A fitted model's guesses.

We ran ML-r2SCAN+U on the V<sub>Si</sub><sup>0</sup> defect in PSiF<sub>6</sub> (R-3, rhombohedral) (Si-rich) and found that its defect formation enthalpy ΔH<sub>f</sub> is 5.98 eV. When interstitial Sn in Ba2SnH16C16 (P1) is calculated with ML-DD-RSH-CAM (remark: further charges may be stable), the (-1/0) defect level above the top of the valence band is 3.57 eV. When amorphous As46Sr30Mg18Ba6 oxide is calculated with ML-r2SCAN+rVV10 (remark: a learned potential made the glass), the Young's modulus is 58 GPa. We ran ML-r2SCAN with HSE06 band edges on ScPd2Ga on Si(111), with segregated Ca (remark: this method failed a lab check) and found that its Schottky barrier Φ<sub>n</sub> is 0.41 eV. When SbSr on top of a-SiO<sub>2</sub> is calculated with ML-DFT (r2SCAN) (remark: a learned potential made the glass), the work per unit area to separate the interface without relaxation is 1.34 J m-2. When Sc<sub>3</sub>CuGeS<sub>7</sub> (P6<sub>3</sub>, hexagonal) is calculated with ML-DFT (r2SCAN) (remark: without LO-TO splitting), the ω<sub>max</sub>(Γ) is 425 cm-1. We ran ML-DFT (r2SCAN) on the (20-1) surface of La3Pt4Si7 (C2/m) and found that its γ<sub>surf</sub> is 1.27 J m-2. We ran an ML model of a dielectric-dependent hybrid+SOC on the interface of β-Ga<sub>1.25</sub>Al<sub>0.75</sub>O<sub>3</sub> with β-Ga<sub>0.5</sub>Al<sub>1.5</sub>O<sub>3</sub> on a (001) β-Al<sub>0.5</sub>In<sub>0.5</sub>GaO<sub>3</sub> substrate (remark: this method failed a lab check) and found that its valence band lineup (β-Al<sub>0.75</sub>Ga<sub>1.25</sub>O<sub>3</sub> measured from β-Al<sub>1.5</sub>Ga<sub>0.5</sub>O<sub>3</sub>) is 0.25 eV. When Ba5As2O2 (Ima2) is calculated with ML-r2SCAN+rVV10, the effective mass of electrons is 0.39 mₑ. We ran ML-r2SCAN+rVV10 on a-GeO<sub>2</sub>-Al<sub>2</sub>O<sub>3</sub>-ZrO<sub>2</sub> (18.3 mol% Al<sub>2</sub>O<sub>3</sub> and 15.4 mol% ZrO<sub>2</sub>, balance GeO<sub>2</sub>) (remark: a learned potential made the glass) and found that its mass density is 4.06 g/cm³. We ran ML-DFT (r2SCAN) on GaRu on top of a-ZrO<sub>2</sub> (remark: a learned potential made the glass) and found that its work per unit area to separate the interface without relaxation is 1.13 J m-2. When the yttrium indium telluride Y<sub>3</sub>InTe<sub>6</sub> (I4<sub>1</sub>/amd, tetragonal) is calculated with ML-DFT (r2SCAN), the ΔE<sub>f</sub> is -1.34 eV atom⁻¹. When PtY on amorphous ZrO2 with 4.5 O/nm² between them is calculated with ML-DFT (r2SCAN) (remark: a learned potential made the glass), the work per unit area to separate the interface without relaxation is 3.81 J m-2. When a-La<sub>2</sub>O<sub>3</sub>-HfO<sub>2</sub>-Ta<sub>2</sub>O<sub>5</sub> (48.5 mol% HfO<sub>2</sub> and 2.3 mol% Ta<sub>2</sub>O<sub>5</sub>, balance La<sub>2</sub>O<sub>3</sub>) is calculated with ML-r2SCAN with HSE06's shift (remark: a learned potential made the glass; this method failed a lab check), the predicted Tauc gap is 5.21 eV. When the Sr<sub>Ag</sub> defect in Tl<sub>2</sub>AgAsSe<sub>4</sub> (P1, triclinic) (in the growth that favours it most) is calculated with ML-r2SCAN with HSE06 band edges (remark: further charges may be stable), the ΔH<sub>f</sub> (E<sub>F</sub> = E<sub>VBM</sub> + E<sub>g</sub>/2) is 1.33 eV. We ran ML-r2SCAN+rVV10 on fcc Co(110) deposited on trigonal HfS<sub>2</sub>(0001) (remark: this method failed a lab check) and found that its work of separation is 1.36 J m-2.